crystal & symmetry & theory & m$_{e}$* along c [m_0] \\
\hline
Na7Ga3F16 & Pmmm & ML-r2SCAN & 0.59 \\
monoclinic KF$_{4}$ & No. 14 & ML-r2SCAN+rVV10 & 9.4 \\
orthorhombic AlGaMgS$_{4}$ & No. 74 & ML-r2SCAN & 0.270 \\
triclinic Fe$_{2}$BeMg$_{3}$S$_{6}$ & No. 2 & ML-r2SCAN & 5.7 \\